Estimates, from a fitted model

# ML-estimated formation enthalpy [eV/atom]; ML-estimated θ_D [K]
Ni1 Sc2 is -0.38 306
Gd0.7La0.3Cl3 [R-3] is -2.66 218
Au2 Ga1 Mn1 is -0.25 166
Ga2 H8 Mg1 is 0.00 273
Hg3C2N4Br2 is 0.18 137
InNi(WCl4)2 is -0.99 148
CN3 is 0.59 287
I5 La1 Pb1 is -1.21 110
SeS2N2O2 is -0.09 201
C2 Ca4 Ge3 is -0.40 367
C1 Rh1 is 0.15 463
Cr4 S7 Sn1 is -0.82 339
Cl3 La2 P1 [I4_1/a] is -2.43 247
Au1 Cl4 Cs1 is -1.09 111
GaClO is -1.89 280
NbAl1.52Cu0.48 [P6_3/mmc] is -0.46 530